Compound & Symmetry & Theory & Estimated band gap [eV] \\
\hline
LaBiPdS₅ & P2₁/c, no. 14 & ML-HSE06 hybrid DFT & 1.1 \\